TcGa2Sn in P4_2/mnm, tetragonal / ML-r2SCAN+rVV10 / distance to the next conduction band: 0.0 eV
Mn8Zn7Co16Pt in Fm-3m, cubic / ML-r²SCAN / cohesive energy with spin-orbit coupling: 3.7 eV/atom